Task: estimate the ML-r2SCAN meta-GGA result for a neutral Si vacancy in Ir3NiSi8 in Imm2 (Si-rich).
Answer: formation energy before relaxation 1.86 eV

Task: estimate the ML-r2SCAN shifted to the HSE06 gap result for La₂NP in P2/c, monoclinic.
Answer: ideal solar conversion efficiency of a 0.5 micron thick PV cell without phonon-assisted absorption 25.2 %

Task: estimate the ML-HSE06 hybrid DFT result for CdTc2O8 in P-3m1.
Answer: electronic polarizability 17.2 Å³ per formula unit

Task: estimate the ML-r2SCAN meta-GGA result for La2AgZn4Zr3 in P-4m2.
Answer: Poisson ratio 0.334

Q: What does ML-r2SCAN+rVV10 give for AuBrOTl₄ in I4mm, tetragonal?
A: The energy distance from the lowest conduction band to the next is 0.62 eV.

Q: What does ML-r2SCAN meta-GGA give for Al₂BrC₁₂Mg in Pmmm, orthorhombic?
A: The interband imaginary permittivity ε″ at 3 eV is 1.16.

Q: What does ML-r2SCAN+SOC give for S₄SnSr₃Te in Cmcm, orthorhombic?
A: The valence-band linear Rashba/Dresselhaus spin-splitting coefficient is 0.0000 eV Å.

Q: What does ML-r2SCAN meta-GGA give for As₆Mg₄N₁₂S in I-43m, cubic?
A: The estimated derivative of the smallest direct gap with respect to ln V is -7.72 eV.

Q: What does ML-r2SCAN meta-GGA give for BiLaO₂S in I4mm, tetragonal (at 300 K)?
A: The ω at 50% κph accumulation is 61.8 cm-1.

Task: estimate the ML-r2SCAN meta-GGA result for In5Te2 in C2/c.
Answer: solar absorptance of an opaque sample 34.8 %

Task: estimate the ML-r2SCAN+rVV10 result for AlO₆ScTe in P4₂nm, tetragonal.
Answer: estimated derivative of the smallest direct gap with respect to ln V -7.31 eV

Q: What does ML-r2SCAN+rVV10 give for non-crystalline Ga₀.₅₆Te₀.₁₆S₀.₂₈ (remark: a learned potential made the glass)?
A: The average bond distance is 2.486 Å.

Task: estimate the ML-r2SCAN meta-GGA result for Ba5Ca4Hf4IrO19 in I4/mmm.
Answer: electron polaron stabilization energy 206 meV

Q: What does ML-r2SCAN meta-GGA give for Ag5B in Cmmm?
A: The spectral width of the indefinite-permittivity range is 0.000 eV.

Task: estimate the ML-r2SCAN meta-GGA result for Co₁₂Mn₂P₇ in P-6, hexagonal.
Answer: smallest intraband plasma frequency 1.29 eV

Q: What does ML-r2SCAN+rVV10 give for GdP₂Rb₂S₇ in C2, monoclinic?
A: The Debye temp. is 197 K.